Rough figures, taken from calculations and perturbed at random.

The entry for H as an interstitial at the interface of Si0.5Ge0.5 on Ge(001) (0.78×10¹⁴ per cm²) (remark: the alloy is an ordered stand-in) records the approximate DFT-r2SCAN segregation energy (from the interior of Ge) as about -0.13 eV.
Within approximate DFT-r2SCAN, the upper bound on the migration barrier (in all three dimensions) for sodium hopping between interstitial positions in YOF (R-3m, rhombohedral, singly positive) comes to 3.29 eV.
The approximate DFT-r2SCAN prediction for the transition level above valence band (+1/0) of the beryllium-tin pair (Be_C–Sn_C) in diamond (C) is about 0.5 eV.
For migration of the C_O–V_O pair in SrTiO₃ (I4/mcm, tetragonal, net charge 0), we find the approximate DFT-HSE06 top of the highest hop in which the guest moves to be about 2.2 eV.
For N on O's site next to Y on Hf's site in HfO2 (Pca21), we find the approximate DFT-HSE06 transition level below conduction band (+1/0) to be about 4.03 eV.
For the zinc-iron pair (Zn_Si–Feᵢ) in diamond cubic Si (Fd-3m), the binding energy (positive if they attract) (Zn_Si(-1) + Fe_i(+1) → Zn_Si–Fe_i(0)) at the approximate DFT-HSE06 level of theory is 1.2 eV.
The predicted unrelaxed work of separation for the a-ZrO₂–crystalline Os₃Ru interface, interfacial oxygen 4.5 nm⁻² (remark: a learned potential made the glass), using approximate DFT-r2SCAN, is 2.5 J/m².
Our approximate r²SCAN+rVV10 with HSE06 band edges estimate of the valence offset (film less substrate) for a film of cubic Sc₄C₃(100) on triclinic HfZrO₄(001) [baddeleyite (001)] is 3.23 eV.
In this work, the top of the highest hop in which the guest moves for migration of the Ni_Zn–V_Zn pair in ZnO (P6₃mc, wurtzite, doubly negative, unpaired electrons: 2) at the approximate DFT-HSE06 level is about 0.7 eV.
